Estimates, from a fitted model

# ML-estimated elastic constant C11 [GPa]
Sc0.98Ge0.02, 100
RbNb3NiO3F12, 90
Mn2.43Co0.282Fe0.188Ca0.12Al1.98Si3O12, 300